Rough figures, taken from calculations and perturbed at random

| compound | space group | case | method | remark | result |
|---|---|---|---|---|---|
| magnesium oxide | - | F(i) migration, q=-1 | approximate r²SCAN | - | three-dimensional migration energy 1.35 eV |
| rutile tin dioxide | - | diffusion of tin-site strontium via tin vacancies, q=-6 | approximate HSE06 | The guest and the vacancy have formal charges of one sign, so they may repel, and be kept together only by the definition | three-dimensional migration energy 2.33 eV |
| bixbyite scandium oxide | - | S(i) migration, q=+2 | approximate r²SCAN | - | three-dimensional migration energy 1.28 eV |
| β-silicon nitride | - | Au(i) migration, q=-1 | approximate r²SCAN | - | energy barrier for migration along [0 0 1] 0.41 eV |
| BN | P63/mmc | Be migration by the interstitial mechanism, hexagonal, charge +2 | approximate r²SCAN | - | migration barrier in the (0 0 1) plane 0.31 eV |
| bulk 2H-tungsten diselenide | - | O(i) migration, q=0 | approximate r²SCAN | - | migration barrier in the (0 0 1) plane 2.25 eV |
| 4H-silicon carbide | - | Ga(i) migration, q=+1 | approximate r²SCAN | - | migration barrier in the (0 0 1) plane 1.96 eV |
| rutile titanium dioxide | - | Cl(i) migration, q=+1 | approximate r²SCAN | - | energy barrier for migration along [0 0 1] 1.07 eV |
| zircon-type ZrSiO4 | - | Pt(i) migration, q=+2 | approximate HSE06 | - | energy barrier for migration along [0 0 1] 1.56 eV |
| θ-alumina | - | diffusion of oxygen-site carbon via oxygen vacancies, q=0 | approximate HSE06 | r2SCAN's barrier changed by +0.39 eV from the smaller supercell to the larger, so it may not be converged in the cell's size | energy barrier for migration along [0 1 0] 3.31 eV |
| silicon | - | diffusion of silicon-site selenium via silicon vacancies, q=+1, unpaired electrons: 1 | approximate r²SCAN | The lowest form's or the saddle's largest moves, in the smaller cell and then in HSE06, add up to over 0.8 Å, so HSE06's value is less sure | three-dimensional migration energy 2.03 eV |
| α-quartz germanium dioxide | - | Ru(i) migration, q=+2, unpaired electrons: 2 | approximate r²SCAN | If the spin changes on the way, to 4 unpaired electrons, the barrier in r2SCAN could be as low as 0.44 eV; If the spin changes on the way, to 4 unpaired electrons, the barrier in HSE06 could be as low as 0.42 eV | energy barrier for migration along [0 0 1] 0.39 eV |